Estimates, from a fitted model

ML-estimated Poisson's ratio ν
Ge3H2 | 0.22
LaV0.0728C0.8372 | 0.30
HfZrSN | 0.24
CoGa2 | 0.27
TeO0.6Cl3.4 | 0.26
P3H2 | 0.23
AuIn4Yb | 0.31
Pr2SrAl2S7 | 0.27
Al0.498Mn0.494Ni0.808Ir0.2 | 0.32
NbSc0.01Sb0.99O4 | 0.26
Co3Te0.05B0.95 | 0.31
Ba0.42Ni4Sb9.98Sn2.02 | 0.27
Au2Zr (P6/mmm) | 0.36
TiSn0.0294C0.9506 | 0.18
CdSi2O5 | 0.31
BaY2NiSeTe4 | 0.27
Ba0.92Ni4Sb3.6Sn8.4 | 0.28
MoVTi (Im-3m) | 0.36
WBr2O | 0.26
PdO2F9 | 0.28
ZrC0.672N0.288 | 0.19
ZrPd2 | 0.39
Ga2ZnTi2Sm2O11 | 0.31
CaH2S2 | 0.27
Ca0.01Y0.99CrO3 | 0.27
Ni5Si3 | 0.33
V2.54Mo0.46Si | 0.28